{"formula": "amorphous ZrO2–crystalline MoZrN2 interface", "xc": "ML-r²SCAN", "remark": "a learned potential made the glass; this method failed a lab check", "effective gate work function φ_m,eff [eV]": 3.61}
{"formula": "amorphous HfSiO4–Ti3Ru interface", "xc": "ML-r²SCAN", "remark": "a learned potential made the glass; this method failed a lab check", "effective gate work function φ_m,eff [eV]": 3.96}
{"formula": "Be3Ca on amorphous Al2O3", "xc": "ML-r²SCAN", "remark": "a learned potential made the glass; this method failed a lab check", "effective gate work function φ_m,eff [eV]": 3.26}
{"formula": "amorphous HfSiO4–Lu3Al interface", "xc": "ML-r²SCAN", "remark": "a learned potential made the glass; this method failed a lab check", "effective gate work function φ_m,eff [eV]": 3.71}